formula; method; remark; electron barrier [eV]
ZrW2(110) (Fd-3m)/PbBrF(001) (P4/nmm) stack; ML-r²SCAN+rVV10 with HSE06 band edges; this method failed a lab check; 0.45
FeAl6(111) (Cmcm)/Na2S(110) (Fm-3m) stack, lattice match 3; ML-r²SCAN+rVV10 with HSE06 band edges; this method failed a lab check; 0.48
Pt(110) (Fm-3m)/ZrSiO4(110) (I41/amd) stack; ML-r²SCAN+rVV10 with HSE06 band edges; this method failed a lab check; 2.55
PdTe(10-10) (P63/mmc)/Sr3SiO(100) (Pnma) stack; ML-r²SCAN+rVV10 with HSE06 band edges; this method failed a lab check; 0.82
Co2B(110) (I4/mcm)/BaO2H2(001) (P21/c) stack; ML-r²SCAN+rVV10 with HSE06 band edges; this method failed a lab check; 2.43
TiAlN2(110) (P4/mmm) [rock salt (100)]/La2O3(110) (Ia-3) stack; ML-r²SCAN+rVV10 with HSE06 band edges; this method failed a lab check; 0.80
NdMg2(111) (Fd-3m)/LaYO3(100) (Pnma) stack; ML-r²SCAN+rVV10 with HSE06 band edges; "this method failed a lab check; 4f levels left out"; 1.84
NbP(101) (I41md)/Sb2S3(100) (Pnma) stack; ML-r²SCAN+rVV10 with HSE06 band edges; this method failed a lab check; 0.74